Approximate values: calculated results with some random noise added.

For orthorhombic perovskite BaTiO₃(010)/SrS(100), the approximate r²SCAN+rVV10 with HSE06 band edges VBO (BaTiO₃ − SrS) is -1.5 eV.
Using approximate DFT-r2SCAN, we find that the relative energy when substituting for Ge in the first Ge atomic layer (main interface site = 0) for Se replacing Ge or Si at the interface between Ge and the Si(110) substrate (areal density 1.59 × 10¹⁴ cm⁻²) is 0.1 eV.
In this work, the unrelaxed work of adhesion for Al3Hf on amorphous ZrO2 (remark: a learned potential made the glass) at the approximate DFT-r2SCAN level is about 2.7 J/m².
Turning to a complex of a missing Si atom and a C substitutional on Si in zinc-blende SiGe (ordered alloy phase) (remark: C_Si–v_Si(+2) can rearrange into a lower defect; C_Si–v_Si can rearrange into a lower defect; at or just beyond a band edge in HSE06), the approximate DFT-r2SCAN trap level Et − Ev (2+/1+) amounts to about -0.05 eV.
Within the approximate r²SCAN+rVV10 approximation, the ideal work of separation (W_sep) for VRh₃(100) on top of VB₂(101̄2) takes the value 4.45 J/m².
For the energy for Ga-site substitution in the second In₀.₂₅Ga₀.₇₅As atomic layer with respect to the main interfacial site for scandium sitting on gallium or indium sites where the In₀.₂₅Ga₀.₇₅As layer meets the underlying GaAs(001) (areal density 1.56 × 10¹⁴ cm⁻²), the approximate DFT-HSE06 value is -0.03 eV.
Result for a complex of a Ti substitutional on Hf and a Si substitutional on Hf in baddeleyite-type hafnium oxide, approximate DFT-HSE06 level, trap level Et − Ev (0/1-): 3.67 eV.
What does approximate DFT-r2SCAN give for the highest transition-state energy among solute hops of Ti-vacancy-assisted migration of Ti-site Ga in TiN (titanium nitride) (Fm3̄m, cubic, rock-salt) (remark: The lowest form has the vacancy as far from the guest as the definition allows, so they may repel, and be kept together only by the definition)? 1.45 eV.
Based on approximate HSE06 + SOC, the VBO (AlAs₀.₃₇₅Sb₀.₆₂₅ − In₀.₁₈₇₅Al₀.₈₁₂₅As₀.₄₃₇₅Sb₀.₅₆₂₅) for the interface of AlAs₀.₃₇₅Sb₀.₆₂₅ with In₀.₁₈₇₅Al₀.₈₁₂₅As₀.₄₃₇₅Sb₀.₅₆₂₅ on a (001) In₀.₈₁₂₅Al₀.₁₈₇₅As substrate is estimated at -0.1 eV.
In the approximate HSE06 + SOC description of the interface of In₀.₂₅Al₀.₅₆₂₅Ga₀.₁₈₇₅Sb with CdS₀.₁₂₅Se₀.₂₅Te₀.₆₂₅ on a (110) MgSe₀.₅Te₀.₅ substrate (remark: this method failed a lab check: barrier for electrons), the CBO (CdS₀.₁₂₅Se₀.₂₅Te₀.₆₂₅ − In₀.₂₅Al₀.₅₆₂₅Ga₀.₁₈₇₅Sb) is about -0.82 eV.
According to approximate r²SCAN+rVV10 with HSE06 band edges, the VBO (GeI₂ − Bi₂Se₃) for Bi2Se3 on GeI2 (remark: this method failed a lab check: barrier for holes) equals 0.5 eV.
The three-dimensional diffusion barrier (upper limit) obtained with approximate DFT-r2SCAN for C interstitial migration in Ga₂O₃ (gallium oxide) (C2/m, monoclinic, β-phase, +4 charge state) is 2.2 eV.
In this work, the unrelaxed work of adhesion for the crystalline OsTi/Al₂O₃ interface (remark: a learned potential made the glass) at the approximate DFT-r2SCAN level is 3.84 J/m².
